Estimates from a network trained on simulations for materials that may not exist (not simulated directly):

compound	symmetry	functional	formation energy per atom [eV atom⁻¹]
Nb6VNi2	Immm	ML-DFT-r2SCAN	-0.06